Output of a DFT surrogate for possibly hypothetical materials.

Calculations on PbAg2AlS4 (I222) with ML-r²SCAN yield a bulk modulus of 52 GPa. With ML-r²SCAN, we obtain for Sc4IrGa5 (P4/mmm) a second-order elastic constant C12 of 86 GPa.